Machine-learning estimates, not calculations

* orthorhombic Nb₃B₄ (001) on top of cubic Pt (111): ML-r2SCAN+rVV10 work of separation 5.43 J/m²
* cubic Cu (100) on top of orthorhombic ScSi (001): ML-r2SCAN+rVV10 work of separation 2.74 J/m²
* Ga(010) on NiSi(011) (MnP structure): ML-r2SCAN+rVV10 (remark: this method has passed no lab check, and failed one on pairs that react) work of separation 2.23 J/m²
* hexagonal LiPd (10-10) on top of cubic SrTl (111): ML-r2SCAN+rVV10 work of separation 2.13 J/m²
* CuPd(110) on SnO2(110) (rutile structure): ML-r2SCAN+rVV10 (remark: this method failed a lab check: a work of adhesion's change between two substrates) work of separation 1.64 J/m²
* hexagonal YGa₂ (0001) on top of cubic ThRh₃ (110): ML-r2SCAN+rVV10 work of separation 4.12 J/m²
* cubic Th (111) on top of tetragonal CuAl₂ (101): ML-r2SCAN+rVV10 work of separation 2.69 J/m²
* orthorhombic RbO (001) on top of rhombohedral NaHoS₂ (10-14): ML-r2SCAN+rVV10 work of separation 0.26 J/m²
* cubic AcH₂ (111) on top of orthorhombic ZrSi₂ (021): ML-r2SCAN+rVV10 work of separation 1.78 J/m²
* cubic VIr₃ (110) on top of trigonal TiTe₂ (0001): ML-r2SCAN+rVV10 work of separation 1.89 J/m²
* hexagonal CuS (0001) on top of TiO₂ (100) [P4₂/mnm]: ML-r2SCAN+rVV10 (remark: this method failed a lab check: work of separation) work of separation 0.7 J/m²
* hexagonal ZrB₂ (11-20) on top of hexagonal NbN (10-10): ML-r2SCAN+rVV10 work of separation 2.95 J/m²